Zn8Na4IO8F3 (No. 89) was studied in ML-r²SCAN, where its static dielectric constant equals 9.8.
Ga7AlO12 (P-1) was studied in ML-r²SCAN, where its static dielectric constant equals 10.6.
Within ML-r2SCANh, Nb7PdHgAg7O24 (No. 146) is found to have a static dielectric constant of 66.
Within ML-r2SCAN and r2SCAN+rVV10, SnAg3Er5Te6Se4 (No. 111) is found to have a static dielectric constant of 22.9.
GaGd3S6 (No. 33) was studied in ML-r²SCAN, where its static dielectric constant equals 15.6.
SrPb(OH)2Br2 (Cm) was studied in ML-r²SCAN, where its static dielectric constant equals 14.7.
Within ML-r2SCAN and r2SCAN+rVV10, SmNa3Cl6 (No. 148) is found to have a static dielectric constant of 5.95.
Within ML-r²SCAN, C10H6N2O2 (P-1) is found to have a static dielectric constant of 4.44.